# ML estimates for possibly hypothetical materials

bilayer MnSb2Se4 by ML-r2SCAN+rVV10 (remark: this method failed a lab check) => interfacial work of separation 0.307 J m⁻²
bilayer TaSe2Cl2 by ML-r2SCAN+rVV10 (remark: this method failed a lab check) => interfacial work of separation 0.234 J m⁻²
bilayer GaSiSe by ML-r2SCAN+rVV10 (remark: this method failed a lab check) => interfacial work of separation 0.249 J m⁻²
bilayer AlTe by ML-r2SCAN+rVV10 (remark: this method failed a lab check) => interfacial work of separation 0.215 J m⁻²
bilayer SiSb2Te4 by ML-r2SCAN+rVV10 (remark: this method failed a lab check) => interfacial work of separation 0.329 J m⁻²
bilayer Ni(OH)2(H2O) by ML-r2SCAN+rVV10 (remark: this method failed a lab check) => interfacial work of separation 0.717 J m⁻²
bilayer Zr2SiAsTe2 by ML-r2SCAN+rVV10 (remark: this method failed a lab check) => interfacial work of separation 0.412 J m⁻²
bilayer VIrTe4 by ML-r2SCAN+rVV10 (remark: this method failed a lab check) => interfacial work of separation 0.413 J m⁻²
bilayer ZrNI (group 59) by ML-r2SCAN+rVV10 (remark: this method failed a lab check) => interfacial work of separation 0.261 J m⁻²
bilayer TaSe2 by ML-r2SCAN+rVV10 (remark: this method failed a lab check) => interfacial work of separation 0.359 J m⁻²
bilayer NbTe2Cl2 by ML-r2SCAN+rVV10 (remark: this method failed a lab check) => interfacial work of separation 0.247 J m⁻²
bilayer Li2Pt(OH)6 by ML-r2SCAN+rVV10 (remark: this method failed a lab check) => interfacial work of separation 0.720 J m⁻²
bilayer CS by ML-r2SCAN+rVV10 (remark: this method failed a lab check) => interfacial work of separation 0.221 J m⁻²
bilayer HfThSe4 by ML-r2SCAN+rVV10 (remark: this method failed a lab check) => interfacial work of separation 0.272 J m⁻²
bilayer Pb5S2I6 by ML-r2SCAN+rVV10 (remark: this method failed a lab check) => interfacial work of separation 0.220 J m⁻²
bilayer WCu2Te4 by ML-r2SCAN+rVV10 (remark: this method failed a lab check) => interfacial work of separation 0.338 J m⁻²